a-Ge0.26Sb0.17S0.57
functional: an ML model of a learned potential
density: 3.52 g/cm³

a-Ge0.13Si0.18As0.03Te0.66
functional: an ML model of a learned potential
density: 4.72 g/cm³

amorphous Te62Y31Al7 oxide
functional: an ML model of a learned potential
density: 4.70 g/cm³

a-Ga0.21As0.21Te0.58
functional: an ML model of a learned potential
density: 5.25 g/cm³